Approximate values from a learned model for possibly hypothetical materials (not first-principles results).

Compound, Space group, System, Functional, Remark, Result
orthorhombic ScAgO2, Cmcm, "v(O), in the growth limit that most favours this defect", ML-r2SCAN with HSE06 band edges, further charges may be stable, formation energy with Fermi level in mid gap 3.3 eV
Tl (0001) coating on WO3 (010), -, -, ML-r2SCAN+rVV10, this method failed a lab check, work of separation 0.6 J/m²
ML SnS/NiAl (110), -, -, ML-r2SCAN+rVV10, -, unrelaxed work of separation 1.1 J/m²
tetragonal Ni6SbTe2, I-4m2, -, ML-r2SCAN+rVV10, -, formation energy -0.1 eV per atom
CdS0.0625Se0.3125Te0.625/MgS0.125Se0.625Te0.25 on ZnTe(001), -, -, ML-HSE06+SOC, this method failed a lab check, electron barrier from the first layer into the second 0.9 eV
amorphous Hf80Si9Zr6Ta5 oxide, -, -, ML-r2SCAN, a learned potential made the glass, static dielectric constant 18
rhombohedral Mg4RhPt2 (10-11), R-3m, -, ML-r2SCAN, -, surface energy 1.3 J/m²
β-Ga1.25Al0.75O3/β-Ga0.75Al1.25O3 heterojunction grown on β-Al0.5Ga1.5O3(001), -, -, an ML model of a dielectric-dependent hybrid+SOC, this method failed a lab check, hole barrier from the first layer into the second 0.1 eV
triclinic Fe7CoO12, P-1, "v(Fe)⁰, iron-rich environment", ML-r2SCAN, -, formation energy 6.1 eV
BL AsOI, -, -, ML-r2SCAN+rVV10, this method failed a lab check, work of separation 0.24 J/m²
monoclinic Cu2CdSiSe2S2, C2, Pd(Cd), ML-r2SCAN with HSE06 band edges, further charges may be stable, transition level above valence band (0/-1) 0.9 eV
glassy germanium-sulfur (24 at.% Ge and 76 at.% S), -, -, ML-r2SCAN+D3, a learned potential made the glass, formation energy -0.2 eV/atom